Neural-network predictions for known or invented materials (not calculations):

ML-r2SCAN+rVV10 predicts that Al-H glass (37 at.% H, balance Al, mass density 1.986 g cm⁻³) (remark: a learned potential made the glass) has a ΔE_form of 0.0 eV atom⁻¹.

ML-r2SCAN+rVV10 gives amorphous Hf57Si27Al9Ni7 oxide (remark: a learned potential made the glass) a ΔE_form of -3.4 eV atom⁻¹.

ML-r2SCAN+rVV10 gives amorphous As29Ag71 (remark: a learned potential made the glass) a ΔE_form of 0.2 eV atom⁻¹.

ML-r2SCAN+rVV10 predicts that C-O-Ta-N glass (28 at.% O, 26 at.% Ta and 10 at.% N, balance C, mass density 2.730 g cm⁻³) (remark: a learned potential made the glass) has a ΔE_form of -1.0 eV atom⁻¹.

ML-r2SCAN+rVV10 predicts that S-Si-Se glass (27 at.% Si and 15 at.% Se, balance S) (remark: a learned potential made the glass) has a ΔE_form of -0.5 eV atom⁻¹.

ML-r2SCAN+rVV10 gives zinc strontium oxide glass (Zn0.55Sr0.45O) (remark: a learned potential made the glass) a ΔE_form of -2.2 eV atom⁻¹.

ML-r²SCAN gives glassy Ni-B-Ta (13 at.% B and 10 at.% Ta, balance Ni) (remark: a learned potential made the glass) a ΔE_form of -0.1 eV atom⁻¹.

ML-r2SCAN+rVV10 predicts that Te-S-In-Se glass (17 at.% S, 10 at.% In and 9 at.% Se, balance Te) (remark: a learned potential made the glass) has a ΔE_form of 0.0 eV atom⁻¹.

ML-r2SCAN+rVV10 gives gallium barium indium oxide glass (Ga0.83Ba0.1In0.07O1.45) (remark: a learned potential made the glass) a ΔE_form of -2.1 eV atom⁻¹.

ML-r²SCAN gives glassy Ta-B (27 at.% B, balance Ta) (remark: a learned potential made the glass) a ΔE_form of -0.2 eV atom⁻¹.

ML-r2SCAN+rVV10 gives indium hafnium silicon tin oxide glass (Hf/(In+Hf+Si+Sn) = 0.2, Si/(In+Hf+Si+Sn) = 0.19, Sn/(In+Hf+Si+Sn) = 0.13) (remark: a learned potential made the glass) a ΔE_form of -2.4 eV atom⁻¹.

ML-r2SCAN+rVV10 predicts that Si0.648N0.352:H glass (12 at.% H, mass density 2.024 g cm⁻³) (remark: a learned potential made the glass) has a ΔE_form of -0.4 eV atom⁻¹.

ML-r2SCAN+rVV10 predicts that S-As-Ge-Te glass (27 at.% As, 24 at.% Ge and 13 at.% Te, balance S) (remark: a learned potential made the glass) has a ΔE_form of -0.1 eV atom⁻¹.

ML-r2SCAN+rVV10 predicts that zinc magnesium indium oxide glass (Mg/(Zn+Mg+In) = 0.26, In/(Zn+Mg+In) = 0.17) (remark: a learned potential made the glass) has a ΔE_form of -1.9 eV atom⁻¹.

ML-r2SCAN+rVV10 gives CaSiON glass (24.1 at.% Ca, 23.2 at.% Si, 17.4 at.% O and 35.3 at.% N) (remark: a learned potential made the glass) a ΔE_form of -1.9 eV atom⁻¹.

ML-r2SCAN+rVV10 gives amorphous La₀.₄Si₀.₃₁Ge₀.₂₉OxNy (N/(N+O) = 0.29) (remark: a learned potential made the glass) a ΔE_form of -2.4 eV atom⁻¹.

ML-r2SCAN+rVV10 gives Se-Te-Ga glass (36 at.% Te and 5 at.% Ga, balance Se) (remark: a learned potential made the glass) a ΔE_form of 0.0 eV atom⁻¹.

ML-r2SCAN+rVV10 gives hafnium yttrium silicon oxide glass (Y/(Hf+Y+Si) = 0.25, Si/(Hf+Y+Si) = 0.11) (remark: a learned potential made the glass) a ΔE_form of -3.7 eV atom⁻¹.

ML-r2SCAN+rVV10 gives zirconium aluminum silicon oxide glass (Zr0.76Al0.14Si0.1O1.93) (remark: a learned potential made the glass) a ΔE_form of -3.5 eV atom⁻¹.

ML-r2SCAN+rVV10 predicts that zirconium lanthanum titanium oxide glass (La/(Zr+La+Ti) = 0.28, Ti/(Zr+La+Ti) = 0.07) (remark: a learned potential made the glass) has a ΔE_form of -3.7 eV atom⁻¹.

ML-r2SCAN+rVV10 predicts that amorphous Ga15S85 (remark: a learned potential made the glass) has a ΔE_form of -0.1 eV atom⁻¹.

ML-r2SCAN+rVV10 gives Y-As-Te glass (29 at.% As and 28 at.% Te, balance Y) (remark: a learned potential made the glass) a ΔE_form of -1.2 eV atom⁻¹.

ML-r2SCAN+rVV10 gives Si-Sb-S glass (36 at.% Sb and 28 at.% S, balance Si) (remark: a learned potential made the glass) a ΔE_form of -0.1 eV atom⁻¹.

ML-r2SCAN+rVV10 predicts that amorphous P at 2.484 g/cm³ (remark: a learned potential made the glass) has a ΔE_form of 0.2 eV atom⁻¹.

ML-r2SCAN+rVV10 gives As-In-Te glass (31 at.% In and 7 at.% Te, balance As) (remark: a learned potential made the glass) a ΔE_form of -0.2 eV atom⁻¹.

ML-r2SCAN+rVV10 predicts that phosphorus barium silicon lanthanum oxide glass (Ba/(P+Ba+Si+La) = 0.36, Si/(P+Ba+Si+La) = 0.06, La/(P+Ba+Si+La) = 0.05) (remark: a learned potential made the glass) has a ΔE_form of -2.9 eV atom⁻¹.

ML-r²SCAN gives glassy Sc-Al-P (22 at.% Al and 15 at.% P, balance Sc) (remark: a learned potential made the glass) a ΔE_form of -0.6 eV atom⁻¹.

ML-r2SCAN+rVV10 gives zirconium aluminum germanium oxide glass (Al/(Zr+Al+Ge) = 0.39, Ge/(Zr+Al+Ge) = 0.08) (remark: a learned potential made the glass) a ΔE_form of -3.3 eV atom⁻¹.

ML-r2SCAN+rVV10 gives amorphous Si92Al8 oxynitride with 37% N (remark: a learned potential made the glass) a ΔE_form of -2.2 eV atom⁻¹.

ML-r2SCAN+rVV10 predicts that amorphous Ti69La21Bi7Pb3 oxide (remark: a learned potential made the glass) has a ΔE_form of -3.3 eV atom⁻¹.

ML-r2SCAN+rVV10 gives boron tantalum tin oxide glass (Ta/(B+Ta+Sn) = 0.28, Sn/(B+Ta+Sn) = 0.07) (remark: a learned potential made the glass) a ΔE_form of -2.6 eV atom⁻¹.

ML-r²SCAN gives amorphous Zr55Cu31Al14 (remark: a learned potential made the glass) a ΔE_form of -0.1 eV atom⁻¹.